Values estimated by a neural network for known or invented materials

[ML-r2SCAN meta-GGA] Ba2ZnMg2As2F4 (I4/mmm), (105) surface: ionization energy = 3.5 eV
[ML-r2SCAN meta-GGA] Sc2NbNi2Mo5 (P-1): plasma frequency = 3.1 eV
[ML-r2SCAN+rVV10] I4/mcm Mo2B(101) on top of Fd-3m La2Zr2O7(110) (remark: this method failed a lab check): work of separation = 1.4 J/m²
[ML-r2SCAN+rVV10] AuSr2Te(021) (Cmcm, orthorhombic): work function = 2.7 eV
[ML-r2SCAN+rVV10] P-6m2 TaN(10-11) on top of R3m InSe(0001) (remark: this method failed a lab check): work of separation = 2.1 J/m²
[ML-r2SCAN meta-GGA] BiNi8Pd3 (R3m, rhombohedral): plasma frequency = 3.5 eV
[ML-r2SCAN with hybrid band edges] Y0.8Ba0.2O1.4 gate dielectric on GaN (remark: a learned potential made the glass; this method failed a lab check): electron barrier = 1.4 eV
[ML-r2SCAN with HSE06's shift] amorphous Si66Al25B9 oxynitride with 15% N (remark: a learned potential made the glass; this method failed a lab check): predicted Tauc gap = 6.1 eV
[ML-r2SCAN meta-GGA] Ge(111) with a TaV2 overlayer: interface energy = 0.2 J/m²
[ML-r2SCAN meta-GGA] SiO2/HfO2 (amorphous, oxide dipole layer with Bi/Ge = 75/25) (remark: a learned potential made the glass; this method failed a lab check; the HfO2 is largely crystalline): threshold shift = -0.62 V
[ML-r2SCAN meta-GGA] SiO2/HfO2 (amorphous, oxide dipole layer with Zr/Sc = 75/25) (remark: a learned potential made the glass; this method failed a lab check; the HfO2 is largely crystalline): threshold shift = -0.09 V
[ML-r2SCAN meta-GGA] BaZn2O3 (Ama2): electronic permittivity by r2SCAN = 4.0
[ML-r2SCAN with HSE06 band edges] NbCrN on Si(001), with segregated Ba (remark: this method failed a lab check): electron barrier = 0.3 eV
[ML-r2SCAN meta-GGA] Ti16Sc2Ba13O48 (R3m, rhombohedral): shear modulus = 74 GPa
[ML-r2SCAN with HSE06 band edges] GaSb(001) with a Ta2AlC overlayer (remark: this method failed a lab check): electron barrier = 0.3 eV
[ML-r2SCAN+rVV10] titanium yttrium germanium oxide glass (Ti/(Ti+Y+Ge) = 0.44, Ge/(Ti+Y+Ge) = 0.11) (remark: a learned potential made the glass): density = 4.6 g/cm³
[ML-HSE06+SOC] Ge0.5Si0.5–Ge0.875Si0.125 heterointerface (substrate: Ge(001)) (remark: this method failed a lab check): hole barrier from the first layer into the second = -0.2 eV
[ML-r2SCAN+rVV10] Ga-Se-Te-Ge glass (26 at.% Se, 25 at.% Te and 22 at.% Ge, balance Ga) (remark: a learned potential made the glass): density = 5.1 g/cm³
[ML-HSEsol] Cd30PtTe24S5 (C2): formation energy = -0.5 eV/atom
[ML-r2SCAN meta-GGA] Ta2RaSb2(001) (I4/mmm, tetragonal): surface energy = 0.5 J/m2
[ML-r2SCAN with HSE06 band edges] CaGe on c-BN(110) (remark: this method failed a lab check): electron barrier = 1.7 eV
[ML-r2SCAN meta-GGA] AuSnIr5 (P4/mmm, tetragonal): predicted band gap = 0.0 eV
[ML-r2SCAN meta-GGA] MgCaSrSi2O7 (Pbca, orthorhombic): predicted band gap = 5.5 eV
[ML-r2SCAN+U and HSE06] SmCrO4 (I4122): electronic permittivity = 4.0